A fitted model's guesses for materials that may not exist (not first-principles results).

Compound & Space group & System & Functional & Isochoric volumetric heat capacity [MJ/(m³ K)] \\
\hline
SrAs2O6 & P-31m & at 300 K & ML-DFT (r2SCAN) & 2.32 \\
trigonal BaCo$_{2}$O$_{14}$Sb$_{2}$Si$_{2}$ & P$\bar{3}$, trigonal & evaluated at temperature T = 300 K & ML-r²SCAN+U & 2.38 \\
C9H18S2Te & P21 & at 300 K & ML-r²SCAN+rVV10 & 1.72 \\
orthorhombic ytterbium dioxide (YbO$_{2}$) & Pnma, orthorhombic & evaluated at temperature T = 300 K & ML-r²SCAN+U & 2.88 \\